Calculated results with some random noise added

GaP (F-43m), Se migration by the vacancy mechanism, zinc-blende, on P's site, paired with a vacancy of P, charge -2 | approximate HSE06 | migration barrier in all three dimensions 3.23 eV
4H-SiC, C-site N next to interstitial O | approximate HSE06 | pair binding energy for Fermi level in the middle of the gap (energy cost of separating the pair) 0.54 eV
zinc-blende GaAs (F-43m), As on Ga's site next to Sn on Ga's site | approximate HSE06 | pair binding energy for As_Ga^{0} + Sn_Ga^{1+} + e⁻ → (As_Ga–Sn_Ga)^{0} (energy cost of separating the pair) -0.1 eV
tungstenite (WS2) (P6_3/mmc, #194), S-site N next to W-site Re | approximate HSE06 (remark: the donor level of Re_W is probably too deep) | pair binding energy for N_S^{1-} + Re_W^{1+} → (N_S–Re_W)^{0} (energy cost of separating the pair) 0.6 eV
diamond-cubic Ge (Fd-3m), Ga on Ge's site next to Ga on Ge's site | approximate HSE06 | pair binding energy for Fermi level in the middle of the gap (energy cost of separating the pair) -0.71 eV
cubic Sc2O3, O-site F next to interstitial H | approximate HSE06 | trap level Et − Ev (2−/1−) 5.26 eV
wurtzite ZnO (P63mc), Cu on Zn's site next to a vacancy of Zn | approximate HSE06 | trap level Et − Ev (1−/0) 0.42 eV
alpha-Al2O3 (R-3c), Ca on Al's site next to a vacancy of Al | approximate HSE06 (remark: Ca_Al–v_Al(0) can rearrange into a lower defect; Ca_Al–v_Al can rearrange into a lower defect; the host may rearrange around v_Al(+1); v_Al can rearrange into a lower defect) | pair binding energy for Ca_Al^{1-} + V_Al^{1+} → (Ca_Al–V_Al)^{0} (energy cost of separating the pair) 1.47 eV
c-Si, substitutional As next to interstitial Ni | approximate HSE06 | pair binding energy for Fermi level in the middle of the gap (energy cost of separating the pair) -0.32 eV
monoclinic ZrHfO4 (Pc, #7), O-site C next to Hf-site La, an ordered alloy | approximate HSE06 | pair binding energy for C_O^{2-} + La_Hf^{1-} → (C_O–La_Hf)^{3-} (energy cost of separating the pair) -0.6 eV
rhombohedral AlLaO3 (R-3c, #167), Sb interstitial migration, rhombohedral, +1 charge state | approximate r2SCAN (remark: r2SCAN's barrier changed by -0.58 eV from the smaller supercell to the larger, so it may not be converged in the cell's size; The lowest form's or the saddle's largest moves, in the smaller cell and then in HSE06, add up to over 0.8 Å, so HSE06's value is less sure) | migration barrier in all three dimensions 1.89 eV
monoclinic ZrO2 (P2_1/c, #14), Zr-site La next to Zr-site La | approximate HSE06 (remark: the host may rearrange around La_Zr–La_Zr(+2); the host may rearrange around La_Zr–La_Zr(0)) | trap level Et − Ev (0/2+) 0.16 eV
β-Ga2O3 (C2/m), Si on Ga's site next to Zn on Ga's site | approximate HSE06 | pair binding energy for neutral pair from neutral constituents (energy cost of separating the pair) 3.39 eV
rutile GeO2, Ge-site vacancy next to an O-site vacancy | approximate HSE06 (remark: v_Ge–v_O can rearrange into a lower defect; v_Ge can rearrange into a lower defect) | pair binding energy for V_Ge^{3-} + V_O^{2+} → (V_Ge–V_O)^{1-} (energy cost of separating the pair) 3.95 eV
polar orthorhombic HfO2 (Pca2_1, #29), Hf-site Sr next to Hf-site Ta | approximate HSE06 (remark: some electrons of Sr_Hf–Ta_Hf(-4) may be the host's own; some electrons of Sr_Hf–Ta_Hf(-5) may be the host's own; Sr_Hf–Ta_Hf(-5) may not be converged) | trap level Et − Ev (5−/4−) 5.78 eV
TiO2 (P42/mnm), Ru migration by the interstitial mechanism, rutile, charge +2 | approximate HSE06 (remark: The test that the top is a first-order saddle didn't settle) | migration barrier along [0 0 1] 2.94 eV
β-Si3N4 (P63/m), Al on Si's site next to Si on N's site | approximate HSE06 | pair binding energy for Al_Si^{1-} + Si_N^{1-} → (Al_Si–Si_N)^{2-} (energy cost of separating the pair) -0.99 eV
monoclinic ZnGaInO4 (P2/m, #10), interstitial H next to an O interstitial, an ordered alloy | approximate HSE06 | pair binding energy for H_i^{1+} + O_i^{2-} → (H_i–O_i)^{1-} (energy cost of separating the pair) 1.47 eV
cubic BN (F-43m, #216), N-site O next to B-site Si | approximate HSE06 | pair binding energy for O_N^{1+} + Si_B^{1+} → (O_N–Si_B)^{2+} (energy cost of separating the pair) -0.75 eV
cubic GaSb, Ga-site Be next to Sb-site Te | approximate HSE06 | pair binding energy for neutral pair from neutral constituents (energy cost of separating the pair) 1.47 eV
cubic AlAs (F-43m, #216), P interstitial migration, zinc-blende, +1 charge state | approximate r2SCAN | migration barrier in all three dimensions 0.88 eV
quartz (SiO2) (P3_221, #154), Si-site C next to interstitial Li | approximate HSE06 (remark: C_Si–Li_i can rearrange into a lower defect) | pair binding energy for Fermi level in the middle of the gap (energy cost of separating the pair) 0.12 eV
C (Fd-3m), Be on C's site next to Sn on C's site | approximate HSE06 | pair binding energy for Be_C^{1-} + Sn_C^{0} → (Be_C–Sn_C)^{1-} (energy cost of separating the pair) 2.11 eV
wurtzite GaN, Ga-site Al next to a N interstitial | approximate HSE06 | trap level Et − Ev (1+/2+) 0.76 eV